Predictions of a model fitted to DFT for known or invented materials (not simulated directly).

With ML-r2SCAN, we obtain for the uranium nickel carbide UNiC<sub>2</sub> [P4/nmm] a volume of 11 A^3/atom.
Calculations on W<sub>3</sub>Al<sub>20</sub>ZrMg<sub>2</sub>Sr<sub>6</sub> [R3m] with ML-r2SCAN yield a volume of 21 A^3/atom.
Calculations on the calcium boride Ca<sub>7</sub>B<sub>2</sub> [P4/mmm] with ML-r2SCAN yield an elastic constant C<sub>33</sub> of 38 GPa.
Calculations on Pmmn RuB2(001) on I-42m Cu2WS4(001) with ML-r²SCAN+rVV10 with HSE06 band edges (remark: this method failed a lab check) yield a φ<sub>Bp</sub> of 1.7 eV.
With ML-r²SCAN shifted to the HSE06 gap, we obtain for KAl3CrCu3O11 [P21/m] a long-wavelength birefringence of 0.21.
Calculations on Ho<sub>2</sub>SiO<sub>5</sub> [C2/c] with ML-r²SCAN and HSE06 yield a lattice contribution to the static dielectric constant of 7.
With ML-r2SCAN, we obtain for Mo<sub>4</sub>Ga<sub>4</sub>Al<sub>2</sub>Sc<sub>3</sub>H<sub>2</sub> [R-3] a cohesive energy with SOC of 4.3 eV/atom.
Calculations on Mg<sub>4</sub>Al<sub>3</sub> intermetallic [P6/mmm] with ML-r2SCAN yield an energy of the lowest-lying plasmon of 13 eV.
With ML-r2SCAN, we obtain for PdAl<sub>11</sub>Zr<sub>2</sub>Ca<sub>2</sub>Ba [P3] an ε<sub>2</sub>^inter(0.75 eV) of 46.
Calculations on SnSc<sub>6</sub>As<sub>2</sub>Se<sub>3</sub> [C2/m] with ML-r2SCAN yield an ε<sub>2</sub>^inter(1.5 eV) of 10.
Calculations on a film of cubic Nb(100) on cubic Ca<sub>4</sub>Al<sub>6</sub>O<sub>13</sub>(100) with ML-r²SCAN+rVV10 with HSE06 band edges (remark: this method failed a lab check) yield a φ<sub>Bp</sub> of 4.7 eV.
Calculations on the strontium nickel iridium oxide SrNiIrO<sub>6</sub> [P312] with ML-r²SCAN+U and HSE06 yield a magnitude of d<sub>h</sub> of 0.0 pC/N.
Calculations on N<sub>2</sub>H<sub>8</sub>Mn<sub>3</sub>F<sub>8</sub> [P4bm] with ML-r²SCAN+U+rVV10 yield a spacing between the uppermost valence band and the next one of like spin of 0.03 eV.
With ML-r2SCAN, we obtain for the yttrium cobalt silicide Y<sub>3</sub>CoSi<sub>5</sub> [Fdd2] a max. atomic-sphere spin moment m<sub>s</sub> of 0.7 Bohr magnetons.
With ML-r²SCAN shifted to the HSE06 gap, we obtain for the calcium osmium oxide Ca<sub>15</sub>OsO<sub>16</sub> [Cmmm] a c-axis refractive index at 589 nm of 1.9.
With ML-HSE06, we obtain for CuMg<sub>2</sub>SeO<sub>6</sub> [I4/mmm] an energy gain of the FM state over the most stable alternative spin configuration of -10 meV per magnetic atom.